1. Ba$_3$SeTe$_2$ (space group Cc, monoclinic): ML-r2SCAN+rVV10 bulk elastic modulus 32 GPa
2. InMgF$_3$ (space group Cmcm, orthorhombic): ML-HSE06 predicted electronic band gap 1.9 eV
3. amorphous Al–B–Zn–O (24.8 at.% Al, 9.5 at.% B, 7 at.% Zn and 58.6 at.% O): ML-r2SCAN+rVV10 (remark: a learned potential made the glass) formation energy relative to the pure elements -2.8 eV per atom
4. W3MnB4 (space group Pmm2), (041) surface: ML-r2SCAN vacuum work function 4.7 eV
5. HfGe on Ga2AsSb(001): ML-r2SCAN with HSE06 band edges (remark: this method failed a lab check) Schottky barrier Φ$_n$ 0.1 eV
6. CdNi4O5 (space group C2/m), (010) surface, from the bulk band edges: ML-r2SCAN+U ionization potential (IP) 5.1 eV
7. P-62m TaN(11-20) on Fm-3m GeTe(100), fit 2: ML-r2SCAN+rVV10 with HSE06 band edges (remark: this method failed a lab check) Schottky barrier Φ$_n$ 0.6 eV
8. NaNbO3/SrSnO3 on SrTiO3(001): an ML model of a dielectric-dependent hybrid + spin-orbit coupling (remark: this method failed a lab check) conduction-band offset (SrSnO$_3$ minus NaNbO$_3$) 0.7 eV
9. Pt$_3$In on AlN(10$\bar{1}$0): ML-r2SCAN with HSE06 band edges (remark: this method failed a lab check) Schottky barrier Φ$_n$ 3.4 eV
10. β-Al$_{1.5}$In$_{0.25}$Ga$_{0.25}$O$_3$/β-AlGaO$_3$ interface grown on β-Al$_{0.5}$Ga$_{1.5}$O$_3$(010): an ML model of a dielectric-dependent hybrid + spin-orbit coupling (remark: this method failed a lab check) conduction-band offset (β-AlGaO$_3$ minus β-Al$_{1.5}$In$_{0.25}$Ga$_{0.25}$O$_3$) 0.2 eV
11. CuGa$_3$Cl$_2$Se$_2$ (space group Fmm2, orthorhombic), temperature: 300: ML-r2SCAN isotope-pure κ$_{ph}$ at T = 300 K, averaged over directions (BTE, r2SCAN) 2.4 W/(m·K)
12. C$_9$H$_{13}$Cl$_2$NO$_2$ (space group P2$_1$, monoclinic): ML-r2SCAN+rVV10 bulk elastic modulus 12 GPa